Approximate values: calculated results with some random noise added.

As for Se_N at the AlN/GaN(0001) interface (2.85·10¹⁴ at./cm²), the segregation energy (from the interior of AlN) with approximate r2SCAN comes out at about -0.84 eV.
The short answer is that the approximate HSE06 (Ansatz, on a learned potential's structure, mesh ang: 32) segregation energy per defect for a Σ3(112) grain boundary in W with O at interstitial site 1 is -1.7 eV.
We consider cubic aluminum phosphide (110) deposited on cubic scandium nitride (100), for which the approximate r2SCAN+rVV10 with HSE06 band edges conduction offset (film less substrate) is 1.42 eV.
Modelling interstitial Ru (Ruᵢ) diffusion in cubic BN (boron nitride) (No. 216, zinc-blende, 2+ charge state) with approximate HSE06, one finds that the migration barrier (in all three dimensions) is 4.21 eV.
What does approximate dielectric-dependent hybrid + spin-orbit coupling give for the electron barrier from the first layer into the second of the interface of β-Al₁.₂₅Ga₀.₇₅O₃ with β-Al₀.₇₅Ga₁.₂₅O₃ on β-Al₁.₂₅In₀.₂₅Ga₀.₅O₃(−201)? about -0.8 eV.
Within approximate HSE06, the binding energy (positive if they attract) (between neutral defects) for a vacancy of Se next to a vacancy of Se in zinc-blende ZnSe (F-43m) comes to about 0.25 eV.
